Approximate values: calculated results with some random noise added.

Going by approximate HSE06+SOC, the CBO (InAs relative to Zn₀.₇₅Mg₀.₂₅S₀.₀₆₂₅Te₀.₉₃₇₅) for the Zn₀.₇₅Mg₀.₂₅S₀.₀₆₂₅Te₀.₉₃₇₅/InAs heterojunction, strained to InAs (110) (remark: this method failed a lab check: barrier for electrons) should be about -1.39 eV.
The trap level E_t − E_v (3+/4+) obtained with approximate r²SCAN for the vacancy–vacancy complex (Va_O–Va_O) in cubic scandium sesquioxide is 3.01 eV.
This section concerns F-43m CdTe(110) on R3m RbIO3(11-20), whose VBO (CdTe relative to RbIO₃) in approximate r2SCAN+rVV10 with HSE06 band edges is about 2.9 eV.
[approximate HSE] The binding energy (positive if bound) for (S_Si-Sn_Si)•• formed from S_Si•• + Sn_Si× for the sulfur–tin complex (S_Si–Sn_Si) in diamond cubic elemental silicon (No. 227) is about -0.05 eV.
For a system consisting of vanadium dissolved in Mo at 500 K, the approximate r²SCAN E_seg,min is 0.26 eV.
The approximate dielectric-dependent hybrid+SOC value of the VBO (BiScO₃ relative to KNbO₃) for the BiScO₃/KNbO₃ heterojunction, strained to GdScO₃ (001) is 0.6 eV.
Note that the approximate r²SCAN unrelaxed work of separation for largely disordered Au₃Ca in contact with amorphous Al₂O₃, interfacial oxygen 2 nm⁻² (remark: a learned potential made the glass) is about 2.7 J/m².
With exchange and correlation described by approximate r2SCAN (VASP, relaxed), the ΔSBH for electrons for sample 2 of the Si₀.₅Ge₀.₅/amorphous Ti₀.₅₀(Si,Ge)0.50 junction with Si replaced by Se at site 1 of plane 1 (neighbour shell of 3 Ti, 2 Ge and 1 Si) is about 0.18 eV.
The predicted average segregation energy per defect for a (10-15) grain boundary in Ru with C in hole 1 and C in hole 2 and O for its tight atom, using approximate r2SCAN (Ansatz, on a learned potential's structure, mesh ang: 32), is about -1.10 eV.
Note on monolayer MoSSe stacked on monolayer PdS₂: CBO (MoSSe relative to PdS₂) with approximate r2SCAN+rVV10 with HSE06 band edges is 0.45 eV.
The table lists the approximate r²SCAN trap level E_t − E_v (0/2+) for Ge on Y's site next to Si on Y's site in cubic Y2O3 (Ia-3) as about 2.27 eV.
For the trap level E_t − E_v (1+/3+) for the hafnium–vacancy complex (Hf_Si–Va_N) in beta-trisilicon tetranitride, the approximate r²SCAN value is -0.1 eV.
Note that the approximate PBE0 trap level E_t − E_v (0/1+) for the aluminum–lithium complex (Al_Zn–Li_Zn) in indium gallium zinc oxide (No. 10, ordered alloy) is about 0.6 eV.
With approximate HSE, the binding energy (positive if bound) for (C_N-C_N)′′ formed from C_N′ + C_N′ for the carbon–carbon complex (C_N–C_N) in beta-trisilicon tetranitride (No. 176) is about -0.18 eV.
